Estimates for ideal, clean interfaces

estimated r2SCAN+rVV10 gives BaPd (010) [Cmcm] deposited on TiRe (110) [Pm-3m] a work of separation of 1.98 J/m².

estimated r2SCAN+rVV10 gives CuS (0001) [P6_3/mmc] deposited on AlP (111)A [F-43m] (remark: this method failed a lab check: work of separation) a work of separation of 1.32 J/m².

estimated r2SCAN+rVV10 gives Bi (0001) [R-3m] deposited on ZnTe (111)B [F-43m] (remark: this method failed a lab check: work of separation) a work of separation of 0.39 J/m².

estimated r2SCAN+rVV10 predicts that Fm-3m Ni(111) on Pmmn Cu3Sn(001) has a work of separation of 3.13 J/m².

estimated r2SCAN+rVV10 gives Fm-3m ZrN(100) on P63mc CdS(10-10) (remark: this method failed a lab check: work of separation) a work of separation of 1.13 J/m².

estimated r2SCAN+rVV10 gives C (0001) [P6_3/mmc] deposited on MgF2 (110) [P4_2/mnm] (remark: this method failed a lab check: work of separation) a work of separation of 0.26 J/m².

estimated r2SCAN+rVV10 predicts that K2Pt (111) [Fm-3m] deposited on Sr3Ti2O7 (001) [I4/mmm] has a work of separation of 0.43 J/m².

estimated r2SCAN+rVV10 gives Pd2Si (0001) [P-62m] deposited on ZrB2 (0001) [P6/mmm] a work of separation of 4.62 J/m².

estimated r2SCAN+rVV10 predicts that Ni(111) on LaGaO3(010) (orthorhombic perovskite structure) (remark: this method failed a lab check: a work of adhesion's change between two substrates) has a work of separation of 2.22 J/m².

estimated r2SCAN+rVV10 gives SiTe2 (0001) [P-3m1] deposited on Ta2C (0001) [P-3m1] a work of separation of 2.95 J/m².

estimated r2SCAN+rVV10 predicts that Cr3Si (100) [Pm-3n] deposited on AuSn (10-11) [P6_3/mmc] has a work of separation of 2.9 J/m².

estimated r2SCAN+rVV10 predicts that YZn (100) [Pm-3m] deposited on Zr9S2 (001) [I4_1/amd] has a work of separation of 3.17 J/m².

estimated r2SCAN+rVV10 gives Cmcm YSi(001) on Pmmn Cu3Al(021) a work of separation of 2.22 J/m².

estimated r2SCAN+rVV10 predicts that R-3 Zn2SiO4(21-31) on F-43m AlSb(111)B has a work of separation of 1.47 J/m².

estimated r2SCAN+rVV10 gives YPd3 (110) [Pm-3m] deposited on PbZrO3 (001) [Pbam] (remark: this method failed a lab check: work of separation) a work of separation of 1.8 J/m².

estimated r2SCAN+rVV10 gives NdS (100) [Fm-3m] deposited on Cs2SnCl6 (110) [Fm-3m] (remark: this method failed a lab check: work of separation) a work of separation of 0.77 J/m².